# Surrogate-model predictions for real and hypothetical materials (not first-principles results)

Calculations on GaSb/In0.625Al0.1875Ga0.1875As0.5Sb0.5 on In0.875Al0.125As(001) with ML-HSE06 + spin-orbit coupling (remark: this method failed a lab check) yield a VBM of the first layer relative to the second layer of 0.31 eV.
Calculations on the (102) face of KBeCrS3 (Cmcm, orthorhombic) (from the bulk band edges) with ML-r2SCAN+rVV10 yield an ionization energy of 5.18 eV.
Calculations on BaAuGe2Si (I4mm, tetragonal) with ML-r2SCAN meta-GGA yield an estimated band gap of 0.00 eV.
Calculations on melt-quenched amorphous cobalt-niobium-zirconium-boron (64 at.% Co, 8 at.% Nb, 7 at.% Zr and 21 at.% B) with ML-r2SCAN meta-GGA (remark: a learned potential made the glass; the modulus is about 15% above a fully relaxed glass's) yield a Young's modulus E of 177 GPa.
With ML-r2SCAN with HSE06 band edges, we obtain for a Ho substitutional on Ge in Ge₂ON₂ (Cmc2₁) (remark: further charges may be stable; 4f levels left out) an acceptor ionization energy (0/1−) of 1.41 eV.
Calculations on the (001) face of La32Zn6In2Ag3Pt (F222, orthorhombic) with ML-r2SCAN meta-GGA yield a work function of 2.92 eV.
Calculations on a dilute In solute in elemental bismuth (Bi) (R-3m, rhombohedral) with ML-r2SCAN+rVV10 yield a ΔH_sol (elemental solute reference) of 0.29 eV.
Calculations on the In0.25Al0.75As–GaP0.375Sb0.625 heterointerface, strained to GaAs (001) with ML-HSE06 + spin-orbit coupling (remark: this method failed a lab check) yield a VBM of the first layer relative to the second layer of -0.98 eV.
With ML-HSE06 hybrid DFT, we obtain for C15H11BrO3S (P-1) an optical permittivity ε_opt of 2.99.
With ML-r2SCAN with HSE06 band edges, we obtain for the Zr(Mg) defect in K2MgH4 (I4/mmm, tetragonal) (remark: further charges may be stable) a (1+/0) level relative to the valence band maximum of 3.23 eV.
Calculations on Tl3PaF8 (I4/mmm, tetragonal) with ML-r2SCAN meta-GGA (remark: without LO-TO splitting) yield a highest optical phonon frequency at Γ of 487 cm-1.
Calculations on orthorhombic ZnSiN2(100) covered by zircon-type ZrSiO4(110) with ML-r2SCAN+rVV10 with HSE06 band edges yield a VBM of the film relative to the substrate of -2.26 eV.
With ML-r2SCAN with HSE06 band edges, we obtain for Rh3Se8 on GaAs(001) (remark: this method failed a lab check) an electron injection barrier of 0.76 eV.
With ML-HSE06 hybrid DFT, we obtain for the N(Sb) defect in NaW2SbO8 (P1, triclinic) (remark: further charges may be stable) an acceptor ionization energy (0/1−) of 2.16 eV.
Calculations on zinc-blende ZnTe(110) covered by monoclinic ZrSe3(001) with ML-r2SCAN+rVV10 with HSE06 band edges yield a VBM of the film relative to the substrate of -0.49 eV.
Calculations on Mg3S2Se (Cc, monoclinic) with ML-r2SCAN and r2SCAN+rVV10 yield a low-frequency dielectric constant of 6.34.
With ML-r2SCAN meta-GGA, we obtain for a neutral Sb vacancy in CoIrSb6 (Pccm) (Sb-rich) an E_form of 2.75 eV.
With ML-r2SCAN+rVV10, we obtain for Al(NH3)2Br3 (C2/m, monoclinic) a m_e* of 0.38 m_0.
Calculations on GeNb3S6 (P63/mcm, hexagonal) with ML-r2SCAN meta-GGA yield a bulk modulus of 72 GPa.
With ML-r2SCAN+rVV10, we obtain for amorphous Hf72Al19Y9 oxide (remark: a learned potential made the glass) a Young's modulus E of 149 GPa.
Calculations on the neutral V(Ni) defect in Ni5Ga2Si (I4/mmm, tetragonal) (Ni-rich growth conditions) with ML-r2SCAN meta-GGA yield an E_form of 0.58 eV.
With ML-HSE06 hybrid DFT, we obtain for the V(Ba) defect in Ba4SeS3 (R3m, rhombohedral) (remark: further charges may be stable) an acceptor ionization energy (0/1−) of 0.96 eV.
Calculations on the (11-24) face of CrNbGa (P63/mmc, hexagonal) with ML-r2SCAN meta-GGA yield a surface energy of 2.21 J/m2.